According to ML-r²SCAN with HSE06 band edges, a film of nickel arsenide on Ga<sub>2</sub>AsSb (001) (remark: this method failed a lab check) has an n-type Schottky barrier of 0.21 eV. According to an ML model of the study of adsorption in HSE06 (starting from r²SCAN's structures), the (001) facet of orthorhombic Nb1 Ni1 Rh1 [Amm2] has an adsorption energy E<sub>ads</sub> of NH<sub>3</sub> calculated with the HSE06 hybrid functional of -1.11 eV. According to ML-DFT (r2SCAN), cubic Hg1 N1 Sr3 [Pm-3m] has a compression modulus of 41.5 GPa. According to ML-DFT (r2SCAN), a neutral Ir vacancy in MgIr8Al7 [Pm-3m] (Ir-rich) has a defect formation energy of 1.20 eV. According to ML-DD-RSH-CAM, a vacancy on the niobium sublattice in orthorhombic Li3 Nb1 S2 Se2 [Cmm2] (remark: further charges may be stable) has a (+1/0) thermodynamic transition level above the valence band edge of 2.04 eV. At the ML-DFT (r2SCAN) level, a film of La<sub>3</sub>Se<sub>4</sub> on O-terminated diamond (110) shows a specific interfacial energy of -1.59 J m⁻². According to ML-hybrid DFT (HSE06), orthorhombic Fe1 Sc1 Se4 Tl2 [Pbam] has a predicted band gap E<sub>g</sub> of 1.30 eV. At the ML-r²SCAN+D3 level, a-S<sub>87</sub>Si<sub>13</sub> (remark: a learned potential made the glass) shows a predicted electronic band gap ignoring tail states of 2.65 eV. At the ML-DFT (r2SCAN) level, the (001) facet of tetragonal Au11 Ge2 Mg5 [P4/mmm] shows a surface energy of 0.67 J m⁻². According to ML-DFT (r2SCAN), the (101) facet of tetragonal Co1 Ga3 Ru2 [P4/mmm] has a workfunction of 4.55 eV. According to an ML model of a dielectric-dependent hybrid + spin-orbit coupling, lead metastannate/potassium tantalate, coherently strained to (001)-oriented SrGeO<sub>3</sub> (remark: this method failed a lab check) has a conduction band offset of KTaO<sub>3</sub> with respect to PbSnO<sub>3</sub> of -0.22 eV. At the ML model of a dielectric-dependent hybrid + spin-orbit coupling level, β-In<sub>0.5</sub>Al<sub>1.5</sub>O<sub>3</sub>/β-In<sub>0.5</sub>Al<sub>0.5</sub>GaO<sub>3</sub>, coherently strained to (−201)-oriented β-Sc<sub>2</sub>O<sub>3</sub> (remark: this method failed a lab check) shows a conduction band offset of β-Al<sub>0.5</sub>In<sub>0.5</sub>GaO<sub>3</sub> with respect to β-Al<sub>1.5</sub>In<sub>0.5</sub>O<sub>3</sub> of -0.89 eV. According to ML-r²SCAN+rVV10, monoclinic In1 Mg1 S1 Sb1 [C2/m] has a G of 16.3 GPa. At the ML-r²SCAN+U level, triclinic Ag1 As1 Fe2 Ni2 O8 [P-1] shows a m<sub>e</sub>* of 5.4 m₀. According to ML-DFT (r2SCAN), NiCoIrSi2 [Ibam] has a compression modulus of 237 GPa. At the ML-DFT (r2SCAN) level, a-ZrO<sub>2</sub>-Lu<sub>2</sub>O<sub>3</sub>-Y<sub>2</sub>O<sub>3</sub> (molar ratio 80.2:15:4.8) (remark: a learned potential made the glass) shows a total dielectric constant (electronic + ionic) of 21.1. According to ML-DFT (r2SCAN), SrAl4Ga6 [P-6m2] has a ΔE<sub>f</sub> of -0.09 eV atom⁻¹. At the ML-DFT (r2SCAN) level, Cu2TeP [P63/mcm] shows a compression modulus of 85 GPa. According to ML-DFT (r2SCAN), orthorhombic Cu2 Fe1 Mn4 Ni2 O9 [Cmcm] (remark: without LO-TO splitting) has a top zone-centre optical mode of 622 cm-1. According to ML-r²SCAN+rVV10 with HSE06 band edges, Fm-3m Cs2PbCl6(111) on R-3 ZnPtF6(01-12) has a valence band offset of Cs<sub>2</sub>PbCl<sub>6</sub> with respect to ZnPtF<sub>6</sub> of 1.44 eV. According to ML-r²SCAN+rVV10 with HSE06 band edges, bismuth ferrite (11-20) on InGaP<sub>2</sub> (100) [zincblende (110)] has a valence band offset of BiFeO<sub>3</sub> with respect to InGaP<sub>2</sub> of -1.76 eV. At the ML-r²SCAN+rVV10 level, tungsten disilicide (101) (molybdenum disilicide type) with a platinum (111) overlayer (remark: this method failed a lab check) shows a work of separation W<sub>sep</sub> of 4.45 J m⁻². At the ML model of a dielectric-dependent hybrid + spin-orbit coupling level, Ba0.5Pb0.5TiO3/SrHf0.25Sn0.75O3 on Ba0.5Pb0.5TiO3(001) (remark: this method failed a lab check) shows a conduction band offset of SrHf<sub>0.25</sub>Sn<sub>0.75</sub>O<sub>3</sub> with respect to Ba<sub>0.5</sub>Pb<sub>0.5</sub>TiO<sub>3</sub> of 1.48 eV. At the ML-r²SCAN+rVV10 level, the (1-10) surface of Nb2Se9 [P-1] shows a surface energy of 0.20 J m⁻².